Estimated by a model fitted to DFT

| Crystal | Functional | Remark | Work of interfacial separation [J m-2] |
|---|---|---|---|
| SmRh (110) [Pm-3m] on FeSe2 (001) [Pnnm] | ML-r²SCAN+rVV10 | this method failed a lab check: work of separation | 2.2 |
| P6/mmm TaB2(10-11) on P21/m TiS3(001) | ML-r²SCAN+rVV10 | this method failed a lab check: work of separation | 0.9 |
| Ba2PCl (10-14) [R-3m] on Mg2SiO4 (100) [Pnma] | ML-r²SCAN+rVV10 | - | 1.2 |
| Nb3Se4 (10-10) [P63/m] on CsH (100) [Fm-3m] | ML-r²SCAN+rVV10 | this method failed a lab check: work of separation | 1 |